A fitted model's guesses (not simulated directly)

[ML-r²SCAN+rVV10 shifted to the HSE06 gap] C14H9Cu2N5S2 in P21, no. 4: optical birefringence (λ → ∞) = 0.36
[ML-r2SCAN] Li2La2Ag3Bi5Se5S8 in Cmc21: effective electron mass in the c direction = 0.91 m_e
[ML-r2SCAN] LiYb2Br5 in C2/c: αe = 24.0 Å³ per formula unit
[ML-r2SCAN] Y5Zn2Ag3Al15 in I4mm: fraction of incident sunlight absorbed by an opaque specimen = 37.5 %
[ML-r2SCAN] Cs3K2Sr2PuF15 in P-1: estimated smallest direct gap = 1.04 eV
[ML-r2SCAN] ZnIrAsSn6 in P-31c, no. 163: cohesive energy including spin-orbit coupling = 3.26 eV per atom
[ML-r2SCAN] KSmHP3O10 in P-1, no. 2 (remark: 4f moments left out): magnetic moment per atom = 0.000 μB per atom
[ML-r²SCAN+U] Pb2Si2CrO9 in P-1, no. 2: energy separation to the next conduction band of the same spin = 0.06 eV